Rough figures, taken from calculations and perturbed at random.

In the approximate DFT-r2SCAN description of vacancy-mediated Mg diffusion on the Au sublattice in gold (Fm-3m, fcc), the activation energy of diffusion is about 1.1 eV.
Note that the approximate DFT-r2SCAN segregation energy E_seg from the Si0.5Ge0.5 interior for interstitial H at the Si0.5Ge0.5/Si(111) interface (1.95×10¹⁴ cm⁻²) (remark: the alloy is an ordered stand-in) is 0.0 eV.
Note that the approximate r2SCAN+rVV10 with HSE06 band edges n-type SBH for a Cu(111)/TiO2(101) (anatase type) stack is 0.7 eV.
Turning to C on Si's site in beta-Si3N4 (P63/m), the approximate DFT-HSE06 metastable (3-/2-) CTL above the VBM amounts to 6.08 eV.
Note on Al on Si's site next to a vacancy of O in ZrSiO4 (I41/amd): (2-/1-) CTL above the VBM with approximate DFT-HSE06 is about 6.4 eV.
Turning to Mg in place of Ga or In at the interface of In0.5Ga0.5As on InP(001) (0.72×10¹⁴ per cm²), the approximate DFT-r2SCAN segregation energy E_seg from the InP interior amounts to -0.10 eV.
In the approximate DFT-r2SCAN description of vacancy-mediated Ge diffusion on the Co sublattice in cobalt metal (P63/mmc, hcp), the activation energy of diffusion is 2.6 eV.
Applied to the cubic LaBi(100)/trigonal La2O3(0001) contact (remark: this method failed a lab check: a barrier's change between two metals on one substrate), approximate r2SCAN+rVV10 with HSE06 band edges gives the n-type SBH as about 2.1 eV.
Applied to a PtSeS/BiOBr van der Waals heterostructure, approximate r2SCAN+rVV10 with HSE06 band edges gives the Ec(PtSeS) - Ec(BiOBr) as -0.04 eV.
Next is F(O)-Al(Hf) in ordered Hf0.5Zr0.5O2 (Pc, modeled as an ordered alloy), where approximate DFT-r2SCAN puts the E(d = 4.74 Å) − E(nearest pair) for q = 0 (lowest found) at about 0.29 eV.
Question: For B migration by the vacancy mechanism in Si (Fd-3m, diamond-cubic, on Si's site, paired with a vacancy of Si, charge -1, unpaired electrons: 2), what is the 3D migration barrier in approximate DFT-HSE06? Answer: 1.9 eV.
For N migration by the vacancy mechanism in HfO2 (Pca21, polar orthorhombic, on O's site, paired with a vacancy of O, charge +1), we find the approximate DFT-HSE06 migration energy along [0 0 1] to be 1.30 eV.
Based on approximate HSE06 + SOC, the electron injection barrier shift for a-Ti0.50Si0.50/Si contact sample #3 with Si-site B in the film (site #2, neighbors 4 × Ti, 4 × Si) is estimated at about 0.05 eV.
